Formula, Space group, System, Method, Remark, Result
junction between NaSbO3 and K0.5Ag0.5Ta0.5Nb0.5O3 on a (001) NaTa0.25Sb0.75O3 substrate, -, -, an ML model of a dielectric-dependent hybrid+SOC, this method failed a lab check, electron barrier from NaSbO3 into K0.5Ag0.5Ta0.5Nb0.5O3 0.44 eV
YNiPdIn, "F-43m, No. 216", -, ML-DFT (r2SCAN), -, intraband plasma frequency 5.50 eV
ScNi5 on diamond(110), -, -, ML-r²SCAN with HSE06 band edges, this method failed a lab check, Schottky barrier height for electrons 4.21 eV
SrCa2Se3, "P-3m1, No. 164", "La dopant on a Sr site, Δμ at the growth limit of lowest defect ΔH_f", ML-r²SCAN+rVV10 with HSE06 band edges, further charges may be stable, E_form (E_F at midgap) -0.92 eV